Predictions of a model fitted to DFT for possibly hypothetical materials

Mg1 Pt1 Sn2 [#164]
functional: ML-r2SCAN
wavelength (dip in reflectance): 566 nm

Nb4 O4 S4 Y1 [#194]
functional: ML-r2SCAN
wavelength (dip in reflectance): 482 nm

Mn1 Na1 Pd7 Zn3 [#6]
functional: ML-r2SCAN
wavelength (dip in reflectance): 511 nm

Rh4 Sb1 Sn1 Ti8 Y8 [#2]
functional: ML-r2SCAN
wavelength (dip in reflectance): 453 nm